Estimated by a model fitted to DFT

Compound; Symmetry; System; Method; Migration barrier [eV]
YF₃; Pnma; Auᵢ diffusion, orthorhombic, +2 charge state; ML-r2SCAN meta-GGA; 1.72
CdTe; F-43m; P migration by the interstitial mechanism, zinc-blende, charge +1; surrogate HSE06 hybrid DFT; 0.66
GeO₂; P3₁21; V_O-mediated Br_O diffusion, α-quartz, +1 charge state; surrogate r2SCAN meta-GGA; 3.37
Si₂N₂O; Cmc2₁; Geᵢ diffusion, orthorhombic, +4 charge state; ML-predicted r2SCAN meta-GGA; 1.24
SiC; F-43m; Ti migration by the vacancy mechanism, 3C, on C's site, paired with a vacancy of C, charge +2; ML-predicted r2SCAN meta-GGA; 4.7
ZnS; F4̄3m; Sbᵢ diffusion, zinc-blende, +1 charge state; ML-predicted r2SCAN meta-GGA; 0.74
GaP; F4̄3m; V_Ga-mediated Ta_Ga diffusion, zinc-blende, -2 charge state; ML-estimated r2SCAN meta-GGA; 2.1
Ru; P6₃/mmc; V_Ru-mediated W_Ru diffusion, hcp; ML-r2SCAN meta-GGA; 2.45